Surrogate-model predictions for known or invented materials (not simulated directly).

ML-r2SCAN+rVV10 predicts that La9As5O5 (P4/n) has a modulus of rigidity of 38.0 GPa.